Estimates, from a fitted model

# ML-estimated formation enthalpy [eV per atom]; ML-estimated highest phonon frequency [wavenumbers]; ML-estimated incompressibility [GPa]; ML-estimated melting point [kelvins]; ML-estimated atomic volume [Å³]
Li0.12Co0.95Ni0.05O2: -1.16 788 96 1216 10.64
TbV15Ge14: -0.39 360 152 1766 14.83
Cd3Cu2: -0.04 199 90 833 17.01
Ge5In: 0.05 244 66 658 21.5
TaCoO4: -2.32 883 199 2003 10.87
Rb2Br: -1.28 116 8.3 692 53.1
GdB: -0.47 541 78 1845 17.72
DyTeBr: -1.80 182 25.0 1484 33.9